Output of a DFT surrogate for real and hypothetical materials (not first-principles results):

When the Nb3Ir/Si(001) contact, with S segregation is calculated with ML-r2SCAN with HSE06 band edges (remark: this method failed a lab check), the electron injection barrier is 0.38 eV.
When triclinic C11H11N3O (space group P-1) is calculated with ML-r2SCAN+U and HSE06, the static dielectric constant ε_0 is 3.93.